Estimates, from a fitted model

# ML-estimated static dielectric constant; ML-estimated fusion temperature [K]; ML-estimated Debye characteristic temperature [K]; ML-estimated thermal conductivity [W/(m K)]
NdCo3(BO3)4 is 11 1534 568 4.82
K<sub>3</sub>GaNiMo<sub>2</sub>O<sub>10</sub> is 7.6 1322 322 1.86
Ta<sub>2</sub>Ni<sub>4</sub>Bi<sub>4</sub>O<sub>15</sub> is 36 1601 360 1.65
Li2CuTiO4 is 16 1454 572 3.73
LiClO3 is 5.7 498 352 1.71
La<sub>2</sub>ZnSnO<sub>6</sub> is 22 2005 406 3.22
PbHf<sub>0.08</sub>Tm<sub>0.92</sub>O<sub>3</sub> is 33 1697 307 1.27
Ca<sub>0.98</sub>Sr<sub>0.02</sub>LaGaO<sub>4</sub> is 20 1974 452 2.81
NaScSb2O7 is 16 1694 513 3.13
CuSc<sub>2</sub>S<sub>4</sub> is 14 1631 341 2.38
Mg<sub>3</sub>H<sub>14</sub>Se<sub>3</sub>N<sub>2</sub>O<sub>16</sub> is 5.8 659 392 1.21
PdS<sub>1.78</sub>Se<sub>0.22</sub> is 13 962 238 17.0
CaNaNdSi3O9 is 9 1641 506 1.66
monoclinic Zn<sub>3</sub>MoO<sub>6</sub> (C2/c) is 15 1383 370 2.23
Ca4PrB3Se10 is 12 1213 227 0.90
Y<sub>2</sub>Mn<sub>0.95</sub>Ba<sub>0.05</sub>CoO<sub>6</sub> is 16 1878 468 2.61
Ca2TiO4 is 40 2140 612 3.25
RbDyTeS<sub>3</sub> is 12 1160 209 1.14
Ba<sub>2</sub>HoNb<sub>0.9</sub>Ta<sub>0.1</sub>Pr<sub>0.018</sub>O<sub>6.04</sub> is 39 2662 432 2.67
Cs<sub>2</sub>Ca<sub>8</sub>Ta<sub>4</sub>MoO<sub>21</sub> is 23 2068 414 1.67
AgBCrS<sub>8</sub>W is 10 1043 240 2.34
HfGdTaO6 is 26 2396 426 3.11
Zr0.99SrCr0.01O3 is 35 2935 547 5.2
Cs<sub>2</sub>CuCl<sub>4</sub>(H<sub>2</sub>O)<sub>2</sub> is 5.4 559 180 0.86